ML-r2SCAN+U shifted to the HSE06 gap predicts that AgCu5Ge5BO18 in No. 1 has an α_dir(589 nm) of 4.0 per μm.
ML-r2SCAN meta-GGA gives Sc6AsSe3 in P-1 an optical reflectivity R at 650 nm of 44.3 %.
ML-r2SCAN+U shifted to the HSE06 gap gives LaNi2O4 in No. 15 a η_max of an ideal 0.5 μm thick solar cell (direct transitions only) of 15.9 %.
ML-r2SCAN + spin-orbit coupling gives K3Ba7Sb3Te11S2 in No. 9 a SOC-induced conduction-band spin splitting of 1.4 meV.
ML-r2SCAN+rVV10 shifted to the HSE06 gap gives ordered Al1.5In1.5IrS6 in No. 160 a birefringence in the long-wavelength limit of 0.057.
ML-r2SCAN meta-GGA predicts that Zr2GaPt3 in No. 38 has an elastic constant C44 of 66.3 GPa.
ML-r2SCAN meta-GGA predicts that Ba3Zr24Cu4Pd8 in I4/mmm has a quasi-static Q_LSPR (−ε1/ε2) at 633 nm of 0.13.
ML-r2SCAN meta-GGA gives SrHo2PtO5 in No. 62 a modulus of elasticity of 149 GPa.